Estimated by a model fitted to DFT

At the ML-estimated HSE06 hybrid DFT level, P on Ga's site next to Si on As's site in zinc-blende GaAs in F-43m shows an association energy (energy released on pairing) for P_Ga⁰ + Si_As⁻¹ → (P_Ga–Si_As)⁻¹ of 0.44 eV.